ML-r2SCAN gives monoclinic Bi$_{24}$InGa$_7$O$_{48}$ (No. 8) a maximum thickness-shear electromechanical coupling coefficient k² of 6.0 %.